# Estimates from a network trained on simulations for possibly hypothetical materials (not first-principles results)

According to ML-r²SCAN, V2Ti9Zn (#123) has a density of states at the Fermi level of 0.98 per eV per atom.